FeCo2InC (P4/mmm), (111) surface by ML-r2SCAN meta-GGA => E_vac − EF 4.71 eV
triclinic FrGa3S12SiTa (P-1) by ML-HSE06 with spin-orbit coupling where it matters, averaged at 300 K, over all directions => average hole effective mass (HSE06) 7.2 m_0
triclinic potassium copper iron oxide KCuFe2O4 (P-1) by ML-HSE06 hybrid DFT => optical permittivity ε_opt 4.13
tetragonal Ga2AsP (100) [zincblende (110)] deposited on orthorhombic GeS (001) by ML-r2SCAN+rVV10 (remark: this method failed a lab check) => separation work 0.54 J m-2
rhombohedral AsS2Zr2 (R-3m) by ML-r2SCAN+rVV10 => incompressibility 49.3 GPa
Pd7In (P-6m2) by ML-r2SCAN+rVV10 => incompressibility 184 GPa
monoclinic zinc tantalum niobium oxide ZnTaNbO6(001) slab (Cm), from the bulk band edges by ML-HSE06 hybrid DFT => ionization potential 7.95 eV
LaOCl (001) covered by AgMg (110) by ML-r2SCAN+rVV10 with HSE06 band edges => Schottky barrier height for electrons 1.27 eV
triclinic SeC10N2H8I2Cl2 (P-1) by ML-r2SCAN+rVV10 => hole effective mass 3.9 m_0
amorphous 65.2SiO2-26.1SrO-5.4Sc2O3-3.3Ta2O5 (mol%) by ML-r2SCAN meta-GGA (remark: a learned potential made the glass) => formation energy -3.12 eV atom⁻¹
triclinic C5S4Ti8ZnZr6 (P1) by ML-r2SCAN meta-GGA => modulus of rigidity 96 GPa
monoclinic zirconium molybdenum oxide Zr9MoO25 (C2) by ML-HSE06 hybrid DFT => hole effective mass 6.2 m_0